Surrogate-model predictions

Calculations on Be(0001)/YPO4(100) with ML-r2SCAN+rVV10 (remark: this method failed a lab check: a work of adhesion's change between two substrates) yield a work of separation of 0.74 J/m².
With ML-r2SCAN+rVV10, we obtain for a Bi2Ir2O7(100)/K2PtS2(001) junction (remark: this method failed a lab check: work of separation) a work of separation of 0.88 J/m².
Calculations on Au(111)/YB-terminated YB2(11−21) with ML-r2SCAN+rVV10 (remark: this method has passed no lab check, and failed one on pairs that react) yield a work of separation of 2.48 J/m².
Calculations on a NbSb2(20-1)/Au(111) junction with ML-r2SCAN+rVV10 yield a work of separation of 1.61 J/m².
With ML-r2SCAN+rVV10, we obtain for a Ta2C(0001)/B6O(01-12) junction (remark: this method failed a lab check: work of separation) a work of separation of 4.24 J/m².
Calculations on a MoB2(10-14)/BaCu2S2(001) junction with ML-r2SCAN+rVV10 (remark: this method failed a lab check: work of separation) yield a work of separation of 2.5 J/m².
With ML-r2SCAN+rVV10, we obtain for a hexagonal NbN(10-10)/LaRu2(111) junction a work of separation of 2.58 J/m².
With ML-r2SCAN+rVV10, we obtain for Be(0001)/HfSi2(111) (remark: this method has passed no lab check, and failed one on pairs that react) a work of separation of 2.23 J/m².
With ML-r2SCAN+rVV10, we obtain for a TiB2(10-11)/TiSe2(0001) junction a work of separation of 0.85 J/m².
Calculations on Fm-3m YH2(111) on P63/mmc BaAgSb(0001) with ML-r2SCAN+rVV10 (remark: this method failed a lab check: work of separation) yield a work of separation of 0.34 J/m².
With ML-r2SCAN+rVV10, we obtain for a Fe2B(101)/V(110) junction a work of separation of 5.48 J/m².
Calculations on an InGaSb2(100) [zincblende (110)]/KNdS2(10-14) junction with ML-r2SCAN+rVV10 yield a work of separation of 0.41 J/m².
Calculations on a CaSe(100)/Li3As(10-11) junction with ML-r2SCAN+rVV10 yield a work of separation of 0.82 J/m².
With ML-r2SCAN+rVV10, we obtain for P63/mmc Hf(0001) on Cmc21 Mg2PN3(100) (remark: this method failed a lab check: work of separation) a work of separation of 1.98 J/m².
With ML-r2SCAN+rVV10, we obtain for a Nb5Se4(110)/Ta3B2(111) junction a work of separation of 2.66 J/m².
With ML-r2SCAN+rVV10, we obtain for a ScGe(010)/cubic CdSe(100) junction (remark: this method failed a lab check: work of separation) a work of separation of 1.07 J/m².